Within ML-r²SCAN, rhombohedral Pd2Mg3 [R-3m] is found to have a Drude plasma frequency of 6.47 eV.

Within ML-r²SCAN, trigonal Zn3Pd9B [P-3m1] is found to have a Drude plasma frequency of 4.18 eV.

tetragonal ZnRh3Ca4 [P4/mmm] was studied in ML-r²SCAN, where its Drude plasma frequency equals 4.38 eV.

Within ML-r²SCAN+rVV10, from the Fermi surface, Ag2BiCl6 [P42/mnm] is found to have a mean plasma energy ħω_p of 1.32 eV.

orthorhombic InCuPt4 [Fddd] was studied in ML-r²SCAN, where its Drude plasma frequency equals 4.80 eV.

orthorhombic Sn2Ag10Ti9Mg3 [Immm] was studied in ML-r²SCAN, where its Drude plasma frequency equals 2.21 eV.

Zr13Al2Ir2Pd4 [P2/m] was studied in ML-r²SCAN, where its Drude plasma frequency equals 2.22 eV.

Within ML-r²SCAN, hexagonal AlInZr4C2 [P-6m2] is found to have a Drude plasma frequency of 3.77 eV.

Within ML-r²SCAN, orthorhombic Be2MnCaN4 [Cmcm] is found to have a Drude plasma frequency of 1.39 eV.

Within ML-r²SCAN, orthorhombic Pd9NiInZn4Zr2 [Amm2] is found to have a Drude plasma frequency of 3.42 eV.

tetragonal Zn4Ba4N [I4/mmm] was studied in ML-r²SCAN, from the Fermi surface, where its mean plasma energy ħω_p equals 2.58 eV.

orthorhombic Zn4Ag4Ba3 [Pmmm] was studied in ML-r²SCAN, where its Drude plasma frequency equals 3.91 eV.

hexagonal IrNi2Fe2 [P6_3/mmc] was studied in ML-r²SCAN, where its Drude plasma frequency equals 4.46 eV.

CaScGa5Ag17Pd [Cm] was studied in ML-r²SCAN, where its Drude plasma frequency equals 4.33 eV.

tetragonal InIrRhZr [I-4m2] was studied in ML-r²SCAN, where its Drude plasma frequency equals 4.90 eV.

Within ML-r²SCAN, orthorhombic W5Mo6Nb10Ta15 [Cmme] is found to have a Drude plasma frequency of 6.41 eV.

Within ML-r²SCAN, rhombohedral Cu4Se3 [R-3m] is found to have a Drude plasma frequency of 3.26 eV.

tetragonal Cu16Al3Sc4Y [I4/mmm] was studied in ML-r²SCAN, where its Drude plasma frequency equals 3.73 eV.

orthorhombic GaRhCa [Pnma] was studied in ML-r²SCAN, where its Drude plasma frequency equals 4.03 eV.

tetragonal SnFe3Tl8Hf4O24 [P4_2/n] was studied in ML-r²SCAN+U, where its Drude plasma frequency equals 1.10 eV.

orthorhombic Zn6CaSr5 [Immm] was studied in ML-r²SCAN, where its Drude plasma frequency equals 4.36 eV.

Within ML-r²SCAN, Pd2Zn4Mg3 [C2/m] is found to have a Drude plasma frequency of 6.32 eV.

Within ML-r²SCAN, tetragonal In2SnPdSr [P4/nmm] is found to have a Drude plasma frequency of 4.87 eV.

Within ML-r²SCAN, Ca3Mg14Cd7B48 [P6/mmm] is found to have a Drude plasma frequency of 4.31 eV.

Within ML-r²SCAN+rVV10, Zr2GeSbAs [P63/mmc] is found to have a Drude plasma frequency of 2.88 eV.

Within ML-r²SCAN, FeCuAlGe [F-43m] is found to have a Drude plasma frequency of 4.03 eV.

trigonal Ti3NS2 [P-3m1] was studied in ML-r²SCAN, where its Drude plasma frequency equals 4.13 eV.

monoclinic Au6In2Zn14Ta9 [P2_1/m] was studied in ML-r²SCAN, where its Drude plasma frequency equals 2.85 eV.

Within ML-r²SCAN, tetragonal V4Pd [I4/mmm] is found to have a Drude plasma frequency of 3.82 eV.

Within ML-r²SCAN, SrRh2Ge4 [Pnma] is found to have a Drude plasma frequency of 3.04 eV.

hexagonal Zn2Sb2TeIrS [P-6m2] was studied in ML-r²SCAN+rVV10, where its Drude plasma frequency equals 2.93 eV.

hexagonal Co6MoV [P-6m2] was studied in ML-r²SCAN, where its Drude plasma frequency equals 2.92 eV.